Estimates, from a fitted model

Keep in mind that the ML-estimated hardness of Ta0.86V0.14C is 29.3 GPa.
Worth remembering: Nb2SiC has an ML-estimated H_V of 5.5 GPa.